{"formula": "Cr1 Hf2 Ir1", "sg": "Fm-3m", "xc": "ML-r²SCAN", "ΔHf [eV atom⁻¹]": -0.51}
{"formula": "ordered Al0.25Ga0.75As", "sg": "P-43m", "case": "paired Ga-on-Al and Al-on-Ga antisites, charge: 0", "xc": "ML-r2SCAN+rVV10", "total energy change on exchanging the positions of two nearby atoms [eV]": -0.06}